Learned estimates of DFT results for real and hypothetical materials (not simulated directly):

Calculations on Ba2MgGa4Sn3 [Cm] with ML-r2SCAN meta-GGA yield an interband ε2 (1 eV) of 30.7.

Calculations on Ag2CuSi4O10 [P-1] with ML-r²SCAN+U yield a density of 4.07 g/cm³.

With ML-r2SCAN meta-GGA, we obtain for YMn3Al2In4Ni9 [P4mm] an interband ε2 (5 eV) of 8.5.

Calculations on Ca2Pt3Mo2 [Pm] with ML-r2SCAN meta-GGA yield a states at Fermi level of 0.559 per eV per atom.

With ML-r2SCAN meta-GGA, we obtain for Nb2PdIn [Pmma] a resistivity times mean free path of 12.0 ×10⁻¹⁶ Ω m².

With ML-r²SCAN+rVV10 with HSE06 band edges, we obtain for a film of tetragonal KInTe2(211) on TiO2(100) (P42/mnm), fit 2 a conduction offset (film less substrate) of 0.74 eV.

Calculations on Pt5GaSi [P4/mmm] with ML-r2SCAN meta-GGA yield a width of hyperbolic range of 0.000 eV.

Calculations on La4RhSn3 [P4/mmm] with ML-r2SCAN meta-GGA yield a reflectance (550 nm) of 50.4 %.

With ML-r2SCAN meta-GGA, we obtain for Ca6Ni2Sn7 [C2/m] an elastic constant (C33) of 88 GPa.

Calculations on Ba8Sb5I [I-4] with ML-r2SCAN meta-GGA yield a r2SCAN gap without the coupling of 1.28 eV.

Calculations on Cs3YNp2S6 [C2/m] with ML-r²SCAN+rVV10 yield a magnetisation of 0.271 T.

Calculations on the Dy_Cd defect in Cu2CdGeTeSe3 [Cm] with ML-r²SCAN+rVV10 with HSE06 band edges (remark: further charges may be stable; 4f levels left out) yield a transition level below conduction band (+1/0) of 0.01 eV.